# Neural-network predictions

| compound | theory | remark | p-type SBH [eV] |
|---|---|---|---|
| HfRu(110) [Pm-3m] contact on barium telluride (100) [Fm-3m], fit 2 | ML-r²SCAN+rVV10 with HSE06 band edges | this method failed a lab check | 1.88 |
| Im-3m Fe(110) on P-3m1 CaI2(0001) | ML-r²SCAN+rVV10 with HSE06 band edges | this method failed a lab check | 3.04 |
| platinum diselenide (0001) [P-3m1] contact on CaCd<sub>2</sub>P<sub>2</sub>(0001) [P-3m1] | ML-r²SCAN+rVV10 with HSE06 band edges | this method failed a lab check | -0.01 |
| iridium(111) [Fm-3m] contact on BaCu<sub>2</sub>O<sub>2</sub>(001) [I4<sub>1</sub>/amd] | ML-r²SCAN+rVV10 with HSE06 band edges | this method failed a lab check | 1.07 |
| Imm2 Cu2GeTe3(010) on I4/mmm Sr4P2O(101) | ML-r²SCAN+rVV10 with HSE06 band edges | this method failed a lab check | 0.65 |
| ScPt<sub>3</sub>(100) [Pm-3m] contact on gallium phosphide (110) [F-43m] | ML-r²SCAN+rVV10 with HSE06 band edges | this method failed a lab check | 0.96 |
| tungsten mononitride (0001) [P-6m2] contact on zinc sulfide (110) [F-43m], fit 2 | ML-r²SCAN+rVV10 with HSE06 band edges | this method failed a lab check | 2.52 |
| CoGa<sub>3</sub>(001) [P4<sub>2</sub>/mnm] contact on BaAu<sub>2</sub>O<sub>4</sub>(110) [I4<sub>1</sub>/a] | ML-r²SCAN+rVV10 with HSE06 band edges | this method failed a lab check | 1.88 |